{"formula": "VRhGe2", "sg": "P21/m", "xc": "ML-r2SCAN", "stiffness coefficient c12 [GPa]": 94}
{"formula": "Zr5TiFe4", "sg": "P4/mmm", "xc": "ML-r2SCAN", "stiffness coefficient c12 [GPa]": 64}
{"formula": "Ta6NbPt", "sg": "Amm2", "xc": "ML-r2SCAN", "stiffness coefficient c12 [GPa]": 169}
{"formula": "Ca5Zn6", "sg": "Cmmm", "xc": "ML-r2SCAN", "stiffness coefficient c12 [GPa]": 30}
{"formula": "KAuTl4", "sg": "Pmma", "xc": "ML-r2SCAN", "stiffness coefficient c12 [GPa]": 22}
{"formula": "Pd6Ge2Ti", "sg": "C222", "xc": "ML-r2SCAN", "stiffness coefficient c12 [GPa]": 151}
{"formula": "BaPd6P4", "sg": "P-6m2", "xc": "ML-r2SCAN", "stiffness coefficient c12 [GPa]": 118}
{"formula": "La6Ge2P4Pd4Pt", "sg": "P3m1", "xc": "ML-r2SCAN", "stiffness coefficient c12 [GPa]": 83}